Estimates, from a fitted model

For each compound: ML-estimated lattice constant a [nm]; ML-estimated tensile modulus [GPa]; ML-estimated volume per atom [Å^3]; ML-estimated formation energy [eV per atom]
iron ruthenium boride (Fe₁.₉₆Ru₀.₀₄B) (I4/mcm): 0.5639 294 9.33 -0.22
Sr₂PCl (R3̄m): 0.4446 56 29.9 -1.9
Li₃AsH₆O₇ (R3): 0.840 42.0 9.59 -1.5
Ce₇Ni₃.₈₄Ge₄.₁₆In₆ (P6/m): 0.790 94 22.9 -0.70
scandium palladium silicide (Sc₂Pd₃Si₄) (P4₁2₁2): 0.814 186 15.53 -0.9
CeTe3Fe4Se12 (Im-3): 0.986 52 23.9 -0.50
Ge₂Sc₂Zn (P4/mbm): 0.706 155 18.21 -0.74
Ca-Au compound CaAu₉ (Fm3̄m): 0.883 79 17.90 -0.23